formula & space group & system & method & remark & result \\
\hline
orthorhombic GeTe (germanium telluride) & Pnma & (1 0 0)-oriented surface & ML-r2SCAN+D4 & - & valence band maximum below the vacuum level 4.53 eV \\
amorphous Al51Si38Ti11 oxide & - & - & ML-hybrid DFT (HSE06) & a learned potential made the glass & estimated bandgap with tail states 4.50 eV \\
CoAl/c-BN(001) stack & - & - & ML-DFT (r2SCAN) & - & γ$_{int}$ 3.75 J m-2 \\
monoclinic Ba$_2$BiAlO$_5$ & P2$_1$ & - & ML-r2SCAN+U & - & E$_f$ -2.71 eV atom⁻¹ \\
monoclinic Y$_4$AuHf$_2$Se & P2/m & - & ML-r2SCAN+rVV10 & - & bulk elastic modulus 73 GPa \\
trigonal CaTiTeO$_6$ & P312 & magnesium-on-titanium substitution & ML-hybrid DFT (HSE06) & further charges may be stable & (0/-) level relative to the valence band maximum 1.16 eV \\
amorphous Zn64W19Ge17 oxide & - & - & ML-r2SCAN+rVV10 & a learned potential made the glass & Young's modulus 69 GPa \\
triclinic AsTeSe$_2$ & P1 & - & ML-GW (G0W0 from r2SCAN) & - & estimated electronic band gap 1.76 eV \\